Predictions of a model fitted to DFT for known or invented materials (not simulated directly):

When KNaLi6Pa8O24 (space group Ima2) is calculated with ML-r²SCAN, the hole effective mass is 2.93 m₀. When a H$_{\mathrm{i}}$ center in orthorhombic cadmium beryllium oxide CdBeO$_{2}$ (space group No. 33) is calculated with ML-r²SCAN with HSE06 band edges (remark: further charges may be stable), the charge-state transition level (0/+1) referenced to the VBM is 2.95 eV. When the (310) surface of Y2AlSi2 (space group P4/mbm) is calculated with ML-r²SCAN, the WF is 3.77 eV. When Ca2O(VO4) (space group I41/amd) is calculated with ML-r²SCAN+U (remark: without LO-TO splitting), the highest-frequency Γ mode without LO–TO splitting is 1028 1/cm. We ran ML-r²SCAN on orthorhombic Tm$_{2}$(TeO$_{3}$)$_{3}$ (space group No. 62) and found that its hole effective mass is 2.23 m₀. We ran ML-r²SCAN on GaPd15Sn4 (space group P4/mmm) and found that its estimated band-gap energy is 0.00 eV. We ran ML-r²SCAN on the (010) surface plane of orthorhombic barium iridium copper germanide Ba$_{2}$IrCuGe$_{4}$ (space group No. 38) and found that its WF is 3.28 eV. We ran ML-r²SCAN+rVV10 on amorphous Mo71Si29 oxide (remark: a learned potential made the glass) and found that its tensile modulus is 42.8 GPa. When InNi/amorphous SiO$_{2}$ is calculated with ML-r²SCAN (remark: a learned potential made the glass), the unrelaxed W$_{sep}$ is 0.04 J/m^2. We ran ML-r²SCAN on monoclinic tin bismuth oxide Sn$_{2}$Bi$_{2}$O$_{7}$ (space group No. 13) and found that its shear elastic modulus is 63 GPa. When tetragonal intermetallic Ru$_{5}$PdCu$_{6}$ (space group No. 121) is calculated with ML-r²SCAN, the unscreened plasma frequency is 3.56 eV. When the GaAs$_{0.3125}$Sb$_{0.6875}$/AlP interface, (001) orientation, at the in-plane lattice constant of InP is calculated with ML-HSE06 + spin-orbit coupling (remark: this method failed a lab check), the conduction band discontinuity ΔE$_{c}$ (positive if higher in AlP) is -0.38 eV. We ran ML-r²SCAN+rVV10 on amorphous Ca63Sb7S16Se14 (remark: a learned potential made the glass) and found that its energy of formation from the elements is -1.20 eV/atom. We ran ML-HSE06 on a learned potential's paths on O vacancy migration in tetragonal barium metatantalate (space group No. 83) (ion charge: -2, path: the easiest) and found that its migration barrier is 0.66 eV. We ran ML-HSE06 + spin-orbit coupling on the Al$_{0.3125}$Ga$_{0.6875}$As/Al$_{0.4375}$Ga$_{0.5625}$As interface, (001) orientation, at the in-plane lattice constant of GaAs (remark: this method failed a lab check) and found that its conduction band discontinuity ΔE$_{c}$ (positive if higher in Al$_{0.4375}$Ga$_{0.5625}$As) is 0.12 eV. When CsRb2NaV2O7 (space group P2/c) is calculated with ML-r²SCAN, the conduction-band effective mass is 10.4 m₀.